ML estimates for possibly hypothetical materials:

MnAl₅Cu₁₀W₂ (Pm) by ML-DFT (r2SCAN) -> stiffness matrix element C33 267 GPa
Hf₂MnNi₉ (P4/mmm) by ML-DFT (r2SCAN) -> stiffness matrix element C33 274 GPa
Na₁₄Ca₇U₇V₇S₄₁ (P2₁/m) by ML-r2SCAN+rVV10 -> stiffness matrix element C33 85 GPa
Ba₆P₃N (R3̄) by ML-r2SCAN+rVV10 -> stiffness matrix element C33 39 GPa
Dy₃Ir₃Ga₈ (Immm) by ML-DFT (r2SCAN) -> stiffness matrix element C33 190 GPa
Be₃Sb₂P₄ (P2₁/c) by ML-r2SCAN+rVV10 -> stiffness matrix element C33 118 GPa
K₅Ti₃ON₅ (P2/c) by ML-DFT (r2SCAN) -> stiffness matrix element C33 123 GPa
CaCu₂B₆ (Immm) by ML-DFT (r2SCAN) -> stiffness matrix element C33 402 GPa